Surrogate-model predictions

Co2B(110) on InP(111)B by estimated r²SCAN+rVV10 (remark: this method failed a lab check: work of separation) → separation work 3.5 J m⁻²